Estimated by a model fitted to DFT

ML-predicted r2SCAN+rVV10 gives orthorhombic IrSi (011) on hexagonal SrPd5 (10-10) an ideal work of separation of 3.28 J/m^2.
ML-predicted r2SCAN+rVV10 predicts that P63mc AlN(10-10) on F-43m NdPdBi(100) has an ideal work of separation of 1.63 J/m^2.
ML-predicted r2SCAN+rVV10 gives Fd-3m YNi2(100) on P63/mmc Ti(0001) an ideal work of separation of 3.94 J/m^2.
ML-predicted r2SCAN+rVV10 gives Sc(0001) on W2C(101) (ζ-Fe2N structure) (remark: this method has passed no lab check, and failed one on pairs that react) an ideal work of separation of 4.4 J/m^2.
ML-predicted r2SCAN+rVV10 gives cubic SrHg (100) on cubic GaAs (100) (remark: this method failed a lab check: work of separation) an ideal work of separation of 2.28 J/m^2.
ML-predicted r2SCAN+rVV10 gives monoclinic BaBiO3 (111) on cubic InP (100) an ideal work of separation of 1.8 J/m^2.
ML-predicted r2SCAN+rVV10 gives Fm-3m NiSi2(111) on I4/mmm Gd2BiO2(001) an ideal work of separation of 2.39 J/m^2.
ML-predicted r2SCAN+rVV10 predicts that AlB2-type YSi2 (11-20) on 413 MAX phase AlTi4N3 (0001) has an ideal work of separation of 3.33 J/m^2.